Rough figures, taken from calculations and perturbed at random.

Evaluating the energy barrier for three-dimensional migration for interstitial phosphorus (P_i) diffusion in wurtzite beryllium monoxide (singly negative) with approximate DFT (r2SCAN) gives about 1.31 eV.
According to approximate DFT (r2SCAN), the E(dopant in In0.5Ga0.5As) − E(dopant in InP) for Zn_Ga or Zn_In at the In0.5Ga0.5As/InP(001) interface (1.43×10¹⁴ per cm²) equals -0.26 eV.
Checked the approximate hybrid DFT (HSE06) E_bind for neutral defects (positive means attraction) for the (Be_B + Vac_N) complex in h-boron nitride (P63/mmc, No. 194) and got 5.1 eV.
Evaluating the E_bind for neutral defects (positive means attraction) for the (As_Si + B_Si) complex in zinc blende Si0.5Ge0.5 (an ordered alloy) (remark: As_Si–B_Si(0) can rearrange into a lower defect; B_Si(-1) can rearrange into a lower defect) with approximate hybrid DFT (HSE06) gives 1.37 eV.
Q: What is the approximate hybrid DFT (HSE06) E_bind for Fermi level at the valence band maximum (positive means attraction) for Zr on Si's site next to a vacancy of O in α-quartz SiO2 (P3221) (remark: Zr_Si–v_O(+2) may not be converged)? A: about 2.0 eV.
The E_bind for Fermi level at the conduction band minimum (positive means attraction) that approximate hybrid DFT (HSE06) assigns to the (Ba_Hf + Ti_Hf) complex in monoclinic hafnium(IV) oxide is about -0.69 eV.
Here the lowest calculated energy vs. the NN pair (charge -2, separation 3.53 Å) for Ga on Si's site next to N on O's site in α-quartz SiO2 (P3221) is given by approximate DFT (r2SCAN) as -0.44 eV.
Within the approximate hybrid DFT (HSE06) approximation, the energy of the highest saddle point for an impurity jump for P migration by the vacancy mechanism in AlAs (F-43m, zinc-blende, on As's site, paired with a vacancy of As, charge -1) takes the value 2.0 eV.
The approximate HSE06 + SOC conduction band offset (second layer relative to the first layer) for the HgxMg1−xTe (x = 0.625)–MgTe heterointerface (substrate: CdTe(110)) is about 1.52 eV.
Within the approximate hybrid DFT (HSE06) approximation, the segregation energy E_seg from the In0.5Ga0.5As interior for S_As or S_P at the In0.5Ga0.5As/InP(001) interface (1.43×10¹⁴ per cm²) takes the value 0.0 eV.
The predicted E_bind for neutral defects (positive means attraction) for Sc on Al's site next to Si on Al's site in wurtzite AlN (P63mc), using approximate hybrid DFT (HSE06), is about 0.5 eV.
System: the H impurity in Ni at T = 550 K; functional: approximate DFT (r2SCAN); Gibbs free energy of grain boundary segregation: about -0.25 eV.
